Values estimated by a neural network for known or invented materials (not first-principles results):

[ML-r2SCAN] hexagonal Ni3 Pt1 Sc3 Sn2 in P6̄2m: shear modulus G = 46.4 GPa
[ML-r²SCAN+rVV10] triclinic C₁₄H₄N₄F₆ in P1̄: shear modulus G = 6.2 GPa
[ML-r²SCAN+D4] C18H15N3O in P21: shear modulus G = 4.9 GPa
[ML-r2SCAN] orthorhombic Ga3 Ir2 La3 in Cmcm: shear modulus G = 19.9 GPa